Ag4 Ca2 Mg1 Zn3 (space group P-4m2, no. 115) by ML-DFT-r2SCAN -> elastic constant (C33) 76 GPa
La9 Ni2 Rh1 Si9 (space group P2₁/c, no. 14) by ML-DFT-r2SCAN -> elastic constant (C33) 117 GPa
Ca1 F6 Hf1 (space group R-3, no. 148) by ML-r2SCAN+U -> elastic constant (C33) 40 GPa
Br3 Ir1 S6 (space group P2₁2₁2, no. 18) by ML-r2SCAN+rVV10 -> elastic constant (C33) 31 GPa